Sr$_3$La$_2$USb$_6$ in C2/m, No. 12 by ML-hybrid DFT (HSE06) → estimated energy gap 0.67 eV
RbTl$_4$La$_3$O$_{12}$ in Im$\bar{3}$m, No. 229 by ML-hybrid DFT (HSE06) → estimated energy gap 0.00 eV
Mg$_2$AuZrSe$_4$ in I$\bar{4}$2m, No. 121 by ML-hybrid DFT (HSE06) → estimated energy gap 0.04 eV
Sr$_3$AlAs$_3$ in Pnma, No. 62 by ML-DD-r²SCANH with spin-orbit coupling → estimated energy gap 1.55 eV